Surrogate-model predictions

diamond cubic Si in Fd-3m, vacancy of Si next to interstitial vanadium (V, which isn't a vacancy) by estimated HSE06 hybrid DFT (remark: shallow levels aren't counted) => transition level above valence band (0/-1) 0.76 eV
C in Fd-3m, Be on C's site next to W on C's site by estimated HSE06 hybrid DFT (remark: shallow levels aren't counted) => transition level above valence band (+2/+1) 0.23 eV